Crystal  Space group  Functional  Estimated E_g^dir [eV]
GdY(AsO₄)₂  I4̄m2  ML-HSE06  6.08